Machine-learning estimates, not calculations

{"formula": "ZnS", "sg": "F-43m", "case": "Ag migration by the interstitial mechanism, zinc-blende, charge +2", "xc": "surrogate r2SCAN", "migration barrier [eV]": 0.43}
{"formula": "BAs", "sg": "F-43m", "case": "migration of the Hf_B–V_B pair, zinc-blende, singly positive", "xc": "ML-predicted r2SCAN", "migration barrier [eV]": 4.09}
{"formula": "Si", "sg": "Fd-3m", "case": "Se hopping between interstitial positions, diamond-cubic, doubly negative", "xc": "ML-r2SCAN", "migration barrier [eV]": 1.09}
{"formula": "ZrO2", "sg": "P42/nmc", "case": "Al hopping between interstitial positions, tetragonal, singly positive", "xc": "ML-r2SCAN", "migration barrier [eV]": 1.65}
{"formula": "4H-SiC", "case": "vacancy-mediated Mn diffusion on the C sublattice, 1- charge state", "xc": "estimated HSE06", "migration barrier [eV]": 4.71}
{"formula": "GaSb", "sg": "F-43m", "case": "migration of the Hf_Ga–V_Ga pair, zinc-blende, net charge +4", "xc": "ML-predicted r2SCAN", "migration barrier [eV]": 1.85}
{"formula": "TiO2", "sg": "I41/amd", "case": "Sb migration by the vacancy mechanism, anatase, on Ti's site, paired with a vacancy of Ti, charge -3", "xc": "ML-predicted r2SCAN", "migration barrier [eV]": 2.67}
{"formula": "Cu2O", "sg": "Pn-3m", "case": "Ru migration by the interstitial mechanism, cuprite, charge +1", "xc": "estimated r2SCAN", "migration barrier [eV]": 0.83}
{"formula": "CaF2", "sg": "Fm-3m", "case": "migration of the Be_Ca–V_Ca pair, fluorite-type, doubly negative", "xc": "ML-predicted r2SCAN", "migration barrier [eV]": 1.43}